Rough figures, taken from calculations and perturbed at random

Silicon incorporated on the gallium sublattice adjacent to fluorine incorporated on the nitrogen sublattice in wurtzite GaN was studied in approximate HSE, where its pair binding energy for (F_N–Si_Ga)^• from F_N^× + Si_Ga^• (positive means attraction) equals -0.33 eV.

Diffusion of interstitial cobalt in polar orthorhombic HfO2 (q = 0, unpaired electrons: 1) was studied in approximate r²SCAN, where its E_mig along [0 0 1] equals 1.27 eV.

Diffusion of interstitial hafnium in zincblende BN (q = +4) was studied in approximate r²SCAN, where its 3D migration barrier equals 4.04 eV.

Within approximate HSE, diffusion of interstitial vanadium in zincblende GaP (q = +2, unpaired electrons: 3) is found to have a 3D migration barrier of 1.86 eV.

Within approximate HSE, zirconium incorporated on the aluminum sublattice adjacent to zirconium incorporated on the aluminum sublattice in wurtzite AlN [P63mc, hexagonal] is found to have a pair binding energy for (Zr_Al–Zr_Al)^•• from Zr_Al^• + Zr_Al^• (positive means attraction) of -0.74 eV.

Diffusion of interstitial carbon in fcc Au was studied in approximate r²SCAN, where its 3D migration barrier equals 0.5 eV.

Diffusion of interstitial titanium in diamond-cubic Si (q = +1, unpaired electrons: 3) was studied in approximate HSE, where its 3D migration barrier equals 2.1 eV.

An interstitial fluorine atom adjacent to an indium substitutional in α-Ge was studied in approximate HSE, where its pair binding energy for EF at midgap (positive means attraction) equals 0.02 eV.

Diffusion of interstitial zirconium in rutile TiO2 (q = +4) was studied in approximate HSE (remark: In r2SCAN a form with the displaced host atom further from the guest, or the host further rearranged, lies up to 0.5 eV below the lowest compact form), where its E_mig along [0 0 1] equals 1.49 eV.

An interstitial copper atom adjacent to carbon incorporated on the oxygen sublattice in alpha-Al2O3 [R-3c, rhombohedral] was studied in approximate HSE (remark: C_O–Cu_i(+5) can rearrange into a lower defect; C_O–Cu_i(+5) may not be converged; C_O–Cu_i(+4) may not be converged; the host may rearrange around C_O–Cu_i(+5); a level of C_O–Cu_i may be missing), where its trap level Et − Ev (5+/4+) equals 1.06 eV.

Within approximate HSE, F on S's site next to N on S's site in 2H-MoS2 [P63/mmc] is found to have a pair binding energy for neutral pair from neutral constituents (positive means attraction) of 0.77 eV.

Within approximate HSE, gallium incorporated on the zirconium sublattice adjacent to chlorine incorporated on the oxygen sublattice in monoclinic ZrO2 [P21/c, monoclinic] is found to have a pair binding energy for neutral pair from neutral constituents (positive means attraction) of 5.55 eV.

An interstitial oxygen atom adjacent to phosphorus incorporated on the carbon sublattice in 4H-SiC [P63mc, hexagonal] was studied in approximate HSE (remark: P_C–O_i(+1) is lower with its parts further apart), where its trap depth Ec − Et (+/−) equals 1.43 eV.

Within approximate HSE, a missing oxygen atom adjacent to carbon incorporated on the oxygen sublattice in monoclinic Ga2O3 is found to have a pair binding energy for (C_O–v_O)^•• from C_O^× + v_O^•• (positive means attraction) of 0.81 eV.

Within approximate HSE, an interstitial hydrogen atom adjacent to fluorine incorporated on the oxygen sublattice in C-type Sc2O3 is found to have a trap level Et − Ev (−/2−) of 5.5 eV.

Ca migration by the interstitial mechanism in ZnS [F-43m] (zinc-blende, charge +2) was studied in approximate r²SCAN, where its 3D migration barrier equals 0.73 eV.